{"compound": "Ba8IrPt2O11", "space_group": "Cc", "method": "ML-r2SCAN", "remark": "without LO-TO splitting", "highest zone-center phonon [cm-1]": 633}
{"compound": "Sc dissolved in Cu at 800 K", "method": "ML-r2SCAN", "free energy of segregation to grain boundaries [eV]": -0.8}
{"compound": "Pb3SnO5", "space_group": "P21", "method": "ML-r2SCANh", "static dielectric constant": 19}
{"compound": "CdAl4P4Se", "space_group": "R3m", "system": "Se-on-P antisite defect", "method": "ML-HSE06", "remark": "further charges may be stable", "transition level above valence band (+1/0) [eV]": 2.3}
{"compound": "fcc Cu(100) on a cubic ScAuSn(100) substrate", "method": "ML-r2SCAN+rVV10 with HSE06 band edges", "remark": "this method failed a lab check", "electron barrier [eV]": 0.3}
{"compound": "Pb3O2I2", "space_group": "C2/m", "system": "(20-1) surface", "method": "ML-RPBE", "adsorption energy of N by RPBE [eV]": 2.8}
{"compound": "Si0.125Ge0.875/In0.125Al0.875P on GaAs(001)", "method": "ML-HSE06 + spin-orbit coupling", "remark": "this method failed a lab check", "hole barrier from the first layer into the second [eV]": 1.4}
{"compound": "KPb2Br5", "space_group": "I4/mcm", "system": "(0 0 1) slab", "method": "ML-r2SCAN", "ionization potential [eV]": 6.0}
{"compound": "AgZnInSe3", "space_group": "Cm", "system": "(1 1 0) slab", "method": "ML-r2SCAN", "adsorption energy of F by r2SCAN [eV]": 0.5}
{"compound": "cubic TmAu(100) on a rhombohedral ScBO3(10-14) substrate, lattice match 2", "method": "ML-r2SCAN+rVV10 with HSE06 band edges", "remark": "this method failed a lab check; 4f levels left out", "electron barrier [eV]": 1.0}
{"compound": "Ba2MgScF5", "space_group": "Cmc21", "method": "ML-r2SCAN+rVV10", "formation energy [eV/atom]": -3.4}
{"compound": "ruthenium monoboride", "space_group": "Pmma", "method": "ML-r2SCAN, quasi-harmonic to first order", "mean linear thermal expansion at 300 K by r2SCAN [10⁻⁶/K]": 5}